film of Mo(110) on KMgF3(110) by ML-r2SCAN+rVV10 with HSE06 band edges → electron barrier 3.10 eV
film of Pt(111) on SrF2(110) by ML-r2SCAN+rVV10 with HSE06 band edges → electron barrier 5.29 eV